Estimates, from a fitted model

Each compound, then its ML-estimated energy gap [eV]
Na2Zn2Se1.2Te1.8 [C2/c, monoclinic]: 2.18
NaNd2CuSe4: 1.65
BaMg5Sb4: 0.75
BaCu2Ge0.15Sn0.85Se4: 1.61
SrO0.06Se0.94: 3.81
In2MgO0.01S1.99Se2: 2.20
Li2Ge0.4Sn0.6PbS4: 2.15
Rb2In2SnSe6: 1.98
TaAg7S6O24: 3.70
CuIn0.68Ga0.32Se2: 1.16
Cs2K3DyTe4: 2.55
RbZn0.85Be0.15P: 1.69
RbPrCdSe3: 2.44
NaSm(PO3)2: 6.00
Zn6P7: 1.34
K0.7Li0.3EuH3: 1.74
Ag2Hg3Ge2S8: 2.03
BiOBr0.14I0.86: 1.70
CaMg8As4P2: 1.65
Zn0.49Mg0.51Ga2O4: 4.75
NaTe: 1.14
CaBa2As2: 1.43
BaBe(CO3)2: 6.37
K2CaNa2S2O9: 7.13